La5Ge6 [Cmmm] | ML-DFT-r2SCAN | lattice vibrational free energy at 50 K 21.2 meV per atom
Ag3Zn9Gd3Sb [Pm-3m, no. 221] | ML-DFT-r2SCAN | lattice vibrational free energy at 50 K 20.6 meV per atom
Ag5AcBa2S6 [C2/m, no. 12] | ML-DFT-r2SCAN | lattice vibrational free energy at 50 K 23.9 meV per atom
YCsSiS4 [P21, no. 4] | ML-DFT-r2SCAN | lattice vibrational free energy at 50 K 40.2 meV per atom
Sn2SeO [Pmn21, no. 31] | ML-r2SCAN+rVV10 | lattice vibrational free energy at 50 K 30.6 meV per atom
RbFeO2 [R-3m] | ML-DFT-r2SCAN | lattice vibrational free energy at 50 K 50.8 meV per atom
Mg2Dy6Ba4Se3O12 [Pnma, no. 62] | ML-r2SCAN+rVV10 | lattice vibrational free energy at 50 K 46.8 meV per atom
C5H9LaO2PbSe [P21, no. 4] | ML-r2SCAN+rVV10 | lattice vibrational free energy at 50 K 190.1 meV per atom
Cu4Gd4Rb2S9 [C2/m, no. 12] | ML-DFT-r2SCAN | lattice vibrational free energy at 50 K 29.5 meV per atom
TiCrCuO4 [P21/m, no. 11] | ML-r2SCAN+U | lattice vibrational free energy at 50 K 68.1 meV per atom
CoVO4 [C2221] | ML-r2SCAN+U | lattice vibrational free energy at 50 K 77.8 meV per atom
InLaGe [Cmcm, no. 63] | ML-DFT-r2SCAN | lattice vibrational free energy at 50 K 18.9 meV per atom
Mo6TiHfO16 [Pm, no. 6] | ML-r2SCAN+rVV10 | lattice vibrational free energy at 50 K 73.1 meV per atom
Fe3SrP2O7F6 [P4/mmm, no. 123] | ML-r2SCAN+U | lattice vibrational free energy at 50 K 72.7 meV per atom
VYI5 [P2/c, no. 13] | ML-r2SCAN+U+rVV10 | lattice vibrational free energy at 50 K 16.8 meV per atom
Tb8Na7KO16 [P21/c, no. 14] | ML-DFT-r2SCAN | lattice vibrational free energy at 50 K 50.0 meV per atom
K6Dy2Ga2Sb2PdO16 [P63] | ML-DFT-r2SCAN | lattice vibrational free energy at 50 K 58.1 meV per atom
AlMg3Si2 [P4/mmm, no. 123] | ML-DFT-r2SCAN | lattice vibrational free energy at 50 K 39.6 meV per atom
GdGeF7 [P21] | ML-DFT-r2SCAN | lattice vibrational free energy at 50 K 55.5 meV per atom
CdGdRbSe3 [Cmcm, no. 63] | ML-r2SCAN+rVV10 | lattice vibrational free energy at 50 K 19.3 meV per atom
CuLi2P2S7 [C2/c, no. 15] | ML-DFT-r2SCAN | lattice vibrational free energy at 50 K 48.7 meV per atom
SrLuH5 [P4/nbm] | ML-DFT-r2SCAN | lattice vibrational free energy at 50 K 137.3 meV per atom
Al4PAs3 [P-43m, no. 215] | ML-r2SCAN+rVV10 | lattice vibrational free energy at 50 K 48.0 meV per atom
LiMgNbO4 [R-3m] | ML-DFT-r2SCAN | lattice vibrational free energy at 50 K 71.4 meV per atom